compound & symmetry & functional & elastic stiffness constant C66 [GPa] \\
\hline
Fr6Rb4Mn5S10 & Ibam & ML-r²SCAN+rVV10 & 13.5 \\
Ba7Pt3 & No. 62 & ML-r2SCAN & 9.0 \\
Ba2Ru2Si & No. 15 & ML-r2SCAN & 16.1 \\
Mg8CoPd3Pt4 & P4/mmm & ML-r2SCAN & 61.2 \\
Au3F8 & No. 14 & ML-r2SCAN & 13.7 \\
Sb3(S2O5)(SO3)3F & P21 & ML-r2SCAN & 11.4 \\
Ti2TeSb & No. 63 & ML-r²SCAN+rVV10 & 48.6 \\
ZnAl14Sn & No. 38 & ML-r2SCAN & 28.4 \\
SrTiPdSb2 & I-4m2 & ML-r2SCAN & 28.2 \\
Hf3Ti7Ge2Mo5 & No. 107 & ML-r2SCAN & 54.3 \\
C16H14N2O2S & No. 2 & ML-r²SCAN+rVV10 & 6.4 \\
ZnCr(PO4)2 & P21/m & ML-r²SCAN+U & 45.1 \\